Approximate values from a learned model for known or invented materials (not simulated directly)

ML-r2SCAN meta-GGA run on a-ZrO₂ covered by crystalline MoZr (remark: a learned potential made the glass; this method failed a lab check) finished: gate electrode EWF = 3.62 eV
ML-r2SCAN with HSE06 band edges run on Ta₅B₆ on top of diamond (111) (remark: this method failed a lab check) finished: electron barrier height = 4.40 eV
ML-r2SCAN+rVV10 run on ReSeTe in P6₃mc finished: shear modulus = 34.9 GPa
ML-r2SCAN with HSE06 band edges run on indium tin oxide (In₂SnO₅) in Cmcm, Fe-on-Sn substitution (remark: further charges may be stable) finished: trap level Et − Ev (0/-1) = 2.03 eV